{"compound": "EuRuI4F2", "space_group": "P1", "method": "ML-DFT-HSE06", "predicted energy gap [eV]": 0.26}
{"compound": "Ba9Te6Br2F4", "space_group": "C2/m", "method": "ML-DFT-HSE06", "predicted energy gap [eV]": 2.63}